Surrogate-model predictions

{"compound": "TiO2", "space_group": "I41/amd", "system": "Mo migration by the interstitial mechanism, anatase, charge +2", "method": "ML-estimated DFT (r2SCAN)", "migration barrier [eV]": 1.55}
{"compound": "monoclinic HfO2", "space_group": "P2_1/c", "system": "(Cu_i–O_i) defect complex", "method": "ML-predicted hybrid DFT (HSE06)", "binding energy (Cu_i[-1] + O_i[-2] -> (Cu_i–O_i)[-3], energy released on pairing) [eV]": 0.13}
{"compound": "hafnon (HfSiO4)", "system": "(Si_Hf–W_Si) defect complex", "method": "ML-predicted hybrid DFT (HSE06)", "binding energy (neutral pair from neutral constituents, energy released on pairing) [eV]": 1.01}
{"compound": "4H-SiC", "space_group": "P6_3mc", "system": "(Cu_i–Li_i) defect complex", "method": "ML-estimated hybrid DFT (HSE06)", "binding energy (Cu_i[+1] + Li_i[+1] -> (Cu_i–Li_i)[+2], energy released on pairing) [eV]": 0}
{"compound": "Si", "system": "pair made of N at an interstitial site and vanadium at an interstitial site", "method": "ML-hybrid DFT (HSE06)", "remark": "shallow levels aren't counted", "(+1/0) level's depth below the conduction band minimum [eV]": 0.44}
{"compound": "sinoite (Si2N2O)", "system": "(La_Si–N_O) defect complex", "method": "estimated hybrid DFT (HSE06)", "remark": "shallow levels aren't counted", "(+2/+1) level relative to the valence band maximum [eV]": 0.86}
{"compound": "α-Al2O3", "system": "(Ta_Al–Co_i) defect complex", "method": "ML-estimated hybrid DFT (HSE06)", "remark": "shallow levels aren't counted", "(+5/+4) level relative to the valence band maximum [eV]": 0.3}
{"compound": "monoclinic ZrO2", "system": "(C_Zr–Ga_Zr) defect complex", "method": "ML-predicted hybrid DFT (HSE06)", "remark": "shallow levels aren't counted", "(+2/+1) level relative to the valence band maximum [eV]": 0.58}
{"compound": "monoclinic InGaZnO4", "space_group": "P2/m", "system": "(Hf_Ga–Sn_In) defect complex, an ordered alloy", "method": "ML-estimated hybrid DFT (HSE06)", "binding energy (Hf_Ga[+1] + Sn_In[+1] -> (Hf_Ga–Sn_In)[+2], energy released on pairing) [eV]": -0.23}
{"compound": "hexagonal GeO2", "system": "(Zr_Ge–v_O) defect complex", "method": "ML-hybrid DFT (HSE06)", "remark": "shallow levels aren't counted", "(+2/0) level's depth below the conduction band minimum [eV]": 2.32}
{"compound": "β-Si3N4", "space_group": "P63/m", "system": "interstitial Li next to interstitial Na", "method": "ML-estimated hybrid DFT (HSE06)", "binding energy (Fermi energy at the conduction band edge, energy released on pairing) [eV]": 0.23}
{"compound": "zinc-blende SiGe", "space_group": "F-43m", "system": "Be on Ge's site next to Mn on Ge's site, an ordered alloy", "method": "ML-hybrid DFT (HSE06)", "remark": "shallow levels aren't counted", "(-1/-2) level relative to the valence band maximum [eV]": 0.79}
{"compound": "C", "space_group": "Fd-3m", "system": "Ag on C's site next to B on C's site", "method": "surrogate hybrid DFT (HSE06)", "binding energy (Ag_C[0] + B_C[-1] -> (Ag_C–B_C)[-1], energy released on pairing) [eV]": 1.1}
{"compound": "zinc-blende BN", "space_group": "F-43m", "system": "interstitial Cr diffusion, triply positive", "method": "estimated hybrid DFT (HSE06)", "migration barrier [eV]": 2.59}
{"compound": "alpha-quartz SiO2", "space_group": "P3221", "system": "N on O's site next to interstitial Fe", "method": "ML-predicted hybrid DFT (HSE06)", "binding energy (Fermi energy at the valence band edge, energy released on pairing) [eV]": -0.11}
{"compound": "fluorite CaF2", "system": "(O_F–Sb_Ca) defect complex", "method": "ML-hybrid DFT (HSE06)", "binding energy (O_F[-1] + Sb_Ca[-3] -> (O_F–Sb_Ca)[-4], energy released on pairing) [eV]": -0.86}
{"compound": "hexagonal La2O3", "system": "(C_La–Te_O) defect complex", "method": "ML-predicted hybrid DFT (HSE06)", "remark": "shallow levels aren't counted", "(+5/+3) level relative to the valence band maximum [eV]": 1.3}
{"compound": "AlN", "system": "(S_N–Te_N) defect complex", "method": "ML-predicted hybrid DFT (HSE06)", "remark": "shallow levels aren't counted", "(+3/+2) level relative to the valence band maximum [eV]": 0.28}
{"compound": "α-BeO", "system": "(Zr_Be–v_O) defect complex", "method": "ML-predicted hybrid DFT (HSE06)", "binding energy (Zr_Be[+2] + v_O[+2] -> (Zr_Be–v_O)[+4], energy released on pairing) [eV]": -1.92}
{"compound": "orthorhombic NiSi", "space_group": "Pnma", "system": "vacancy-assisted diffusion of substitutional Mo on Si sites", "method": "ML-estimated DFT (r2SCAN)", "migration barrier [eV]": 1.75}
{"compound": "monoclinic Ga2O3", "system": "(Na_Ga–Sc_Ga) defect complex", "method": "estimated hybrid DFT (HSE06)", "binding energy (Fermi energy at the conduction band edge, energy released on pairing) [eV]": 0.07}
{"compound": "cubic Sc2O3", "space_group": "Ia-3", "system": "(Nb_Sc–Co_i) defect complex", "method": "ML-predicted hybrid DFT (HSE06)", "remark": "shallow levels aren't counted", "(+3/+2) level relative to the valence band maximum [eV]": 3.37}
{"compound": "CdTe", "system": "vacancy-assisted diffusion of substitutional N on Te sites, singly negative", "method": "estimated DFT (r2SCAN)", "migration barrier [eV]": 1.85}
{"compound": "Ge", "system": "(P_Ge–K_i) defect complex", "method": "surrogate hybrid DFT (HSE06)", "binding energy (P_Ge[+1] + K_i[+1] -> (P_Ge–K_i)[+2], energy released on pairing) [eV]": -0.29}